Rough figures, taken from calculations and perturbed at random

{"formula": "alpha-quartz SiO2", "sg": "P3221, No. 154", "case": "gallium dopant on a silicon site adjacent to an interstitial hydrogen atom", "xc": "approximate HSE06", "binding energy (p-type limit, E_F = E_v, positive means attraction) [eV]": 0.58}
{"formula": "HfO2", "sg": "Pca21, No. 29", "case": "magnesium dopant on a hafnium site adjacent to a tantalum dopant on a hafnium site", "xc": "approximate HSE06", "binding energy (Mg(Hf)²⁻ + Ta(Hf)⁰ → (Mg(Hf)–Ta(Hf))²⁻, positive means attraction) [eV]": -0.2}